SnAs$_3$ (R$\bar{3}$m) was studied in ML-r2SCAN+rVV10, where its mean ε2 over 800–2500 nm (interband only, no Drude term) equals 17.
CsAcSe2 (R-3m) was studied in ML-r2SCAN+rVV10 shifted to the HSE06 gap, where its α$_{direct}$ at λ = 589 nm equals 0 per μm.
Ti3Sb2(PSe4)6 (R3) was studied in ML-r²SCAN, where its cohesive energy E$_c$ equals 3.3 eV atom⁻¹.
Rb$_2$SiMo$_3$O$_{12}$ (R$\bar{3}$m) was studied in ML-r2SCAN + SOC, where its spin-splitting parameter α of the valence band equals 0.000 eV Å.